Estimated by a model fitted to DFT

Q: What does surrogate HSE06 give for arsenic in place of one hafnium atom next to beryllium substituting for hafnium in o-HfO2 (Pca21) (remark: shallow levels aren't counted)?
A: The -3/-5 thermodynamic level below the CBM is 0.96 eV.

Task: estimate the estimated HSE06 result for the nearest-neighbour configuration of an interstitial O atom and Y occupying one Zr site in monoclinic ZrO2.
Answer: binding energy (attraction positive) for Y_Zr(0) + O_i(+2) → Y_Zr–O_i(+2) 0.77 eV

Task: estimate the estimated HSE06 result for P on Ga's site next to interstitial N in zinc-blende GaAs (F-43m).
Answer: E_B (neutral) 1.32 eV

Task: estimate the ML-estimated HSE06 result for a nearest-neighbor pair of Sb on the Si site and As replacing a Si atom in 4H-SiC (P63mc).
Answer: binding energy (positive if they attract) (between neutral defects) -0.06 eV